crystal & symmetry & theory & e⁻ polaron eff. mass [m_0] \\
\hline
PtZrBa2O6 & Fm-3m & ML-DFT (r2SCAN) & 0.7 \\